Machine-learned estimates follow: all values approximate what the named method would give, and none is a calculation or measurement. Some random noise has been added.

ML-estimated DFT-HSE06 predicts the binding energy (neutral pair from neutral constituents, positive means attraction) for a complex of a missing O atom and vanadium replacing Si in quartz (silicon dioxide) (#154) to be 1.0 eV.
The ML-estimated DFT-r2SCAN data give the work of separation (relaxed, with the impurity staying on whichever surface gives the lower energy) for the Ag(001)/HfC(001) interface with 4.7 phosphorus atoms per square nanometre (remark: not checked against measurements) as about 1.1 J/m2.
With exchange and correlation described by ML-estimated DFT-r2SCAN, the bulk-to-interface segregation energy for an extra chromium atom between lattice sites sitting between the Er5Si3 film and the Si(111) surface (remark: an idealized interface) is -2.4 eV.
Next is a vacancy of O next to Cl on O's site in cubic Sc2O3 (Ia-3), where ML-estimated DFT-HSE06 puts the binding energy E_b (neutral pair from neutral constituents, positive if bound) at -0.12 eV.
This section concerns 1L-MoS2 with the Bi_S substitutional defect sitting right next to an extra sulfur atom on the monolayer (remark: all defects neutral), whose binding energy in ML-estimated DFT-HSE06 is 0.7 eV.
